Surrogate-model predictions (not first-principles results):

At the ML-r²SCAN+rVV10 with HSE06 band edges level, a film of Pm(0001) on LaOCl(001) (remark: this method failed a lab check; 4f levels left out) shows an n-SBH of 0.75 eV.
According to ML-r²SCAN+rVV10 with HSE06 band edges, a film of Mn₂Au(001) on MgS(100) (remark: this method failed a lab check) has an n-SBH of 1.02 eV.
According to ML-r²SCAN+rVV10 with HSE06 band edges, a film of Fe(100) on CaO(100) (remark: this method failed a lab check) has an n-SBH of 1.60 eV.
According to ML-r²SCAN+rVV10 with HSE06 band edges, a film of ScSb(100) on CaMg₂Bi₂(101̄1) (remark: this method failed a lab check) has an n-SBH of 0.97 eV.
At the ML-r²SCAN+rVV10 with HSE06 band edges level, Fm-3m TiN(100) on P63/m PrBr3(11-20) (remark: this method failed a lab check; 4f levels left out) shows an n-SBH of 0.32 eV.
According to ML-r²SCAN+rVV10 with HSE06 band edges, Cmcm ZrSi2(021) on R-3m KErS2(10-14) (remark: this method failed a lab check; 4f levels left out) has an n-SBH of 1.09 eV.
At the ML-r²SCAN+rVV10 with HSE06 band edges level, a film of IrO₂(100) on BP(100) (remark: this method failed a lab check) shows an n-SBH of 1.45 eV.
According to ML-r²SCAN+rVV10 with HSE06 band edges, a film of Pd₃S(001) on Sb₂S₃(100) (remark: this method failed a lab check) has an n-SBH of 0.78 eV.
According to ML-r²SCAN+rVV10 with HSE06 band edges, a film of TiIr₃(100) on BaHfN₂(001) (remark: this method failed a lab check) has an n-SBH of 0.32 eV.
At the ML-r²SCAN+rVV10 with HSE06 band edges level, a film of VTc(100) on ZnSnP₂(100) (remark: this method failed a lab check) shows an n-SBH of 1.03 eV.
At the ML-r²SCAN+rVV10 with HSE06 band edges level, Fm-3m Al(111) on Pmc21 AlInN2(100) [wurtzite (11-20)], fit 2 (remark: this method failed a lab check) shows an n-SBH of 0.39 eV.
According to ML-r²SCAN+rVV10 with HSE06 band edges, a film of PtIn₂(111) on Sc₂O₃(100) (remark: this method failed a lab check) has an n-SBH of 1.95 eV.
At the ML-r²SCAN+rVV10 with HSE06 band edges level, P-6m2 MoC(10-11) on P63/mmc AgCoO2(0001) (remark: this method failed a lab check) shows an n-SBH of 1.47 eV.
According to ML-r²SCAN+rVV10 with HSE06 band edges, Fm-3m PtIn2(111) on Fm-3m ZrO2(111) (remark: this method failed a lab check) has an n-SBH of 1.01 eV.
According to ML-r²SCAN+rVV10 with HSE06 band edges, a film of RhSi(100) on SrO(100) (remark: this method failed a lab check) has an n-SBH of 1.73 eV.
According to ML-r²SCAN+rVV10 with HSE06 band edges, a film of IrO₂(100) on BeTe(110) (remark: this method failed a lab check) has an n-SBH of 1.97 eV.